Within ML-DFT (r2SCAN), amorphous Y45Zr29Lu15Ti11 oxide (remark: a learned potential made the glass) is found to have a static dielectric constant of 20.3. Within ML-DFT (r2SCAN), melt-quenched amorphous GaZrBOx (Ga:Zr:B = 87:7:6) (remark: a learned potential made the glass) is found to have a static dielectric constant of 11.5. Within ML-DFT (r2SCAN), amorphous Al56B44 oxynitride with 20% N (remark: a learned potential made the glass) is found to have a static dielectric constant of 6.92. Within ML-DFT (r2SCAN), amorphous Sn58Ga23In19 oxide (remark: a learned potential made the glass) is found to have a static dielectric constant of 14.4. melt-quenched amorphous Ta0.52La0.36Pb0.12Ox was studied in ML-DFT (r2SCAN) (remark: a learned potential made the glass), where its static dielectric constant equals 21.1. amorphous Y79Si21 oxynitride with 40% N was studied in ML-DFT (r2SCAN) (remark: a learned potential made the glass), where its static dielectric constant equals 18.7. Within ML-DFT (r2SCAN), amorphous In64Si17Sn13Zn6 oxide (remark: a learned potential made the glass) is found to have a static dielectric constant of 13.7. Within ML-DFT (r2SCAN), amorphous P38Al36Sn26 oxide (remark: a learned potential made the glass) is found to have a static dielectric constant of 7.35.